Within ML-r2SCAN+rVV10, Rb6Ag3Sb2PS12 (Pba2) is found to have an electron effective mass for density of states calculations of 1.3 m_0.
KCa(CO3)(OH) (Pmn21) was studied in ML-r2SCAN, where its maximum e31,f equals 0.4 C/m².